Machine-learning estimates, not calculations

Q: What does ML-predicted hybrid DFT (HSE06) give for the complex formed by Li in an interstitial position and substitutional Ag (Li_i–Ag_Si) in diamond cubic silicon (remark: shallow levels aren't counted)?
A: The transition level below conduction band (0/-1) is 0.37 eV.

Task: estimate the ML-estimated hybrid DFT (HSE06) result for the complex formed by O at the N position and Mn at the Al position (O_N–Mn_Al) in wurtzite aluminum nitride.
Answer: binding energy (positive if they attract) (Fermi level at the valence band's top) -1.17 eV

Task: estimate the estimated hybrid DFT (HSE06) result for the complex formed by Cd at the Hf position and Ba at the Hf position (Cd_Hf–Ba_Hf) in monoclinic hafnium oxide [P2_1/c].
Answer: binding energy (positive if they attract) (between neutral defects) 1.32 eV

Task: estimate the ML-hybrid DFT (HSE06) result for vacancy-mediated Ti diffusion on the Ge sublattice in diamond-cubic germanium [Fd-3m] (charge state +2).
Answer: migration barrier 1.4 eV

Task: estimate the ML-hybrid DFT (HSE06) result for the complex formed by Li in an interstitial position and Sr at the Y position (Li_i–Sr_Y) in cubic yttrium oxide [Ia-3].
Answer: binding energy (positive if they attract) (Sr_Y(-1) + Li_i(0) → Sr_Y–Li_i(-1)) 0.08 eV

Task: estimate the ML-estimated hybrid DFT (HSE06) result for the complex formed by the O vacancy and C at the Al position (V_O–C_Al) in theta-alumina.
Answer: binding energy (positive if they attract) (C_Al(-2) + v_O(-1) → C_Al–v_O(-3)) 2.04 eV

Q: What does ML-estimated hybrid DFT (HSE06) give for the complex formed by Li in an interstitial position and Se at the As position (Li_i–Se_As) in zinc-blende gallium arsenide?
A: The binding energy (positive if they attract) (between neutral defects) is -0.12 eV.

Task: estimate the surrogate hybrid DFT (HSE06) result for the complex formed by N at the O position and Cu at the Ge position (N_O–Cu_Ge) in α-quartz germanium dioxide [P3_121].
Answer: binding energy (positive if they attract) (Fermi level at the conduction band's bottom) -1.7 eV

Q: What does estimated hybrid DFT (HSE06) give for the complex formed by Mo at the Ti position and Cl at the O position (Mo_Ti–Cl_O) in anatase titanium dioxide (remark: shallow levels aren't counted)?
A: The transition level above valence band (+3/+2) is 2.82 eV.

Task: estimate the surrogate hybrid DFT (HSE06) result for the complex formed by Na in an interstitial position and the O vacancy (Na_i–V_O) in α-quartz silica [P3_221].
Answer: binding energy (positive if they attract) (v_O(0) + Na_i(0) → v_O–Na_i(0)) 1.35 eV

Q: What does ML-estimated hybrid DFT (HSE06) give for the complex formed by Na in an interstitial position and Cl in an interstitial position (Na_i–Cl_i) in molybdenite (molybdenum disulfide) [P6_3/mmc]?
A: The binding energy (positive if they attract) (Cl_i(+1) + Na_i(+1) → Cl_i–Na_i(+2)) is -0.13 eV.

Q: What does ML-hybrid DFT (HSE06) give for the complex formed by Re at the Ga position and Fe at the Ga position (Re_Ga–Fe_Ga) in beta-gallium oxide (remark: shallow levels aren't counted)?
A: The transition level below conduction band (0/-1) is 0.21 eV.

Q: What does ML-hybrid DFT (HSE06) give for the complex formed by Zn at the Ga position and La at the Ga position (Zn_Ga–La_Ga) in α-gallium nitride?
A: The binding energy (positive if they attract) (between neutral defects) is 0.56 eV.

Task: estimate the ML-hybrid DFT (HSE06) result for the complex formed by Hf at the Mg position and Ge at the Mg position (Hf_Mg–Ge_Mg) in periclase (magnesium oxide) (remark: shallow levels aren't counted).
Answer: transition level above valence band (-1/-2) 6.1 eV

Q: What does ML-estimated hybrid DFT (HSE06) give for vacancy-mediated Cu diffusion on the B sublattice in zinc-blende boron arsenide [F-43m] (charge state -1)?
A: The migration barrier is 3.61 eV.

Task: estimate the surrogate hybrid DFT (HSE06) result for Cu on In's site next to Se on P's site in zinc-blende InP [F-43m] (remark: shallow levels aren't counted).
Answer: transition level above valence band (0/-1) 0.18 eV